Values estimated by a neural network

CoHf(BO3)2 [No. 186] by ML-r2SCAN+U -> bandwidth of the spin-wave dispersion 1.55 meV
AuSn (10-11)/ScPt (110) junction by ML-r2SCAN+rVV10 -> shortest nearest-neighbour distance across the interface 2.61 Å
VPd3Se7S2 [R-3m] by ML-DFT-r2SCAN -> real part of the dielectric constant at a wavelength of 633 nm 6.1
TiRu5Ga4 [P4/mmm] by ML-DFT-r2SCAN -> cohesive energy per atom with spin-orbit coupling (SOC) 5.09 eV atom⁻¹